Surrogate-model predictions

Within ML-r2SCAN+rVV10, R-3 ZnPtF6(01-12) on P63mc GaN(10-10) is found to have a work of separation of 1.1 J/m².